# Approximate values from a learned model for possibly hypothetical materials (not simulated directly)

[ML-r²SCAN+rVV10 with HSE06 band edges] arsenene monolayer contacted by AuAl2 (111) (remark: this method failed a lab check): φ_Bn = 0.6 eV
[ML-r2SCAN meta-GGA] Os2Cr3V2Ti (#225): bulk elastic modulus = 219 GPa
[ML-r²SCAN+rVV10] C11H9F3N2O3 (#2): average electron effective mass = 8 m_0
[ML-r²SCAN+rVV10 with HSE06 band edges] MoSSe monolayer (Se side down) contacted by Ta2Se (remark: this method failed a lab check): φ_Bn = 0.4 eV
[ML-r2SCAN meta-GGA] Ta4CoAl (P4/mcc): formation energy per atom = -0.2 eV/atom
[ML-r²SCAN+rVV10] amorphous Si52K28B16Na4 oxide (remark: a learned potential made the glass): material density = 2.2 g/cc
[ML-r2SCAN meta-GGA] Ta3TeRu2 (#65): formation energy per atom = -0.2 eV/atom
[ML-r²SCAN+rVV10] K2Cr2IClO12 (Cm): average electron effective mass = 14 m_0
[ML-r2SCAN meta-GGA] Os3CoCe2Ge4 (#21), Va_Ce⁰, under cerium-rich conditions: E_f = 4.6 eV
[ML-r²SCAN+rVV10 with HSE06 band edges] P63/mmc InSe(0001) on Fm-3m ZrO2(111): VBO (InSe relative to ZrO2) = 2.1 eV
[ML-r2SCAN meta-GGA] O3Y5 (#63): room-temperature resistivity = 93 uOhm cm
[ML-r2SCAN meta-GGA] Pd14VMg(101) (#123): γ_surf = 1.7 J m⁻²
[ML-r2SCAN meta-GGA] MoC(011) (#51): γ_surf = 3.4 J m⁻²
[ML-r2SCAN meta-GGA] Cu with Au in solid solution (550 K): free energy change per solute atom on segregation from the bulk to grain boundaries = -0.3 eV
[ML-r2SCAN meta-GGA] MgSr2Si2O7(100) (#113): γ_surf = 1.3 J m⁻²
[ML-r2SCAN meta-GGA] Ga4Pt3MgSr2 (#115): Drude plasma frequency = 4.7 eV
[ML-r2SCAN meta-GGA] MoTa2N3 (#189): formation energy per atom = -1.0 eV/atom
[ML-HSE06 hybrid DFT] Co2U4MgS2O18 (#1), O_i (remark: further charges may be stable): (+1/0) donor level above the valence band = 0.8 eV
[ML-r²SCAN+rVV10 with HSE06 band edges] Pm-3n Nb3Pt(111) on F-43m CdSe(110), fit 3 (remark: this method failed a lab check): φ_Bn = -0.2 eV
[ML-r2SCAN meta-GGA] YBiZrAu (F-43m): estimated band gap = 0.0 eV
[ML-r2SCAN meta-GGA] SnAlPtIrHf2Li2 (#24): average electron effective mass = 1.1 m_0
[ML-r²SCAN+D3] amorphous Ge22As22S56 (remark: a learned potential made the glass): E_form = -0.2 eV/atom
[ML-r²SCAN+U] Fe3Mn3SrO11 (#63): hole effective mass = 3.0 m_0
[ML-r²SCAN+rVV10] ordered Na0.5Li0.5NbTe2(0001) (#164): E_vac − E_VBM = 2.0 eV